Estimates, from a fitted model

compound | ML-estimated bulk modulus [gigapascals]
V19Ge6B3: 195
Li2ZnF4: 62
Co3Pt7 (Fm-3m): 248
Gd0.3Er0.7Mn2H2: 93
Mn0.25Re2Ni0.75O8: 39.6
Sc5Au4: 108
Ca3La2(SiO4)3: 121
TlCdHfF7: 40.9
LaCs2H5: 15.0
La2Cd3Si3As2P6: 70
Eu0.26Ca0.74Fe2P2: 76
Pd2Te3O (P4132, No. 213): 78
K0.7Rb2.3Sb2Br9: 12.2
Fe4P6Se18 (C2, No. 5): 28.7
YNbPtO6: 165
GaMoCo: 188